Machine-learning estimates, not calculations

ML-hybrid DFT (HSE06) gives B_Hf–C_O in tetragonal HfSiO4 (I41/amd, tetragonal) (remark: shallow levels aren't counted) a trap level E_t − E_v (3+/1+) of 2.97 eV.